Machine-learning estimates, not calculations

ML-predicted r2SCAN+rVV10 gives an orthorhombic SrSn(010)/chalcopyrite MgGeP$_{2}$(101) stack (remark: this method failed a lab check: work of separation) a work of separation of 1.22 J/m².
ML-predicted r2SCAN+rVV10 gives a hcp Er(0001)/A15 Nb$_{3}$Te(111) stack a work of separation of 3.04 J/m².
ML-predicted r2SCAN+rVV10 predicts that a tetragonal ZrS(001)/tetragonal BaNb$_{4}$O$_{6}$(100) stack has a work of separation of 1.68 J/m².
ML-predicted r2SCAN+rVV10 predicts that a hexagonal WC(10-10)/γ′-Cu$_{3}$Al(001) stack has a work of separation of 3.15 J/m².
ML-predicted r2SCAN+rVV10 gives a monoclinic Co$_{2}$Al$_{9}$(001)/cubic ScSe(100) stack a work of separation of 1.6 J/m².
ML-predicted r2SCAN+rVV10 predicts that an orthorhombic BaAg$_{2}$(011)/tetragonal Zr$_{3}$GeO$_{8}$(101) stack (remark: this method failed a lab check: work of separation) has a work of separation of 1.89 J/m².
ML-predicted r2SCAN+rVV10 predicts that P42/ncm AuBr(001) on P42/mnm NiF2(100) has a work of separation of 0.18 J/m².
ML-predicted r2SCAN+rVV10 predicts that a rhombohedral PdCoO$_{2}$(0001)/ferroelectric orthorhombic HfO$_{2}$(100) stack (remark: this method failed a lab check: work of separation) has a work of separation of 2.24 J/m².